# Learned estimates of DFT results for possibly hypothetical materials (not simulated directly)

a Ca<sub>2</sub>N/Si(001) Schottky contact was studied in ML-r2SCAN with HSE06 band edges (remark: this method failed a lab check), where its n-SBH equals 0.41 eV. Within an ML model of the study of a defect (r2SCAN, against HSE06's band edges), Li<sub>Zn</sub> in ordered Cd<sub>0.5</sub>Zn<sub>0.5</sub>SiAs<sub>2</sub> (No. 82) (remark: further charges may be stable) is found to have a formation energy of the defect with the Fermi level at mid-gap, under growth conditions that favour it of -0.04 eV. Within ML-DFT (r2SCAN), CuO<sub>2</sub>Sr (No. 166) (300 K) is found to have an isotopically pure lattice thermal conductivity of 11.5 W/m·K. the In<sub>0.125</sub>Al<sub>0.6875</sub>Ga<sub>0.1875</sub>N/CdO heterojunction on a (0001) GaN substrate was studied in ML-HSE06+SOC (remark: this method failed a lab check), where its CBO (second layer − the first layer) equals -1.58 eV.